Machine-learning estimates, not calculations

According to ML-DFT-HSE06, N$_{i}$–Cu$_{i}$ in monoclinic HfO$_{2}$ has a complex binding energy for Cu$_{i}^{•}$ + N$_{i}$′ -> (Cu$_{i}$-N$_{i}$)$^{×}$ (positive means attraction) of 0.86 eV.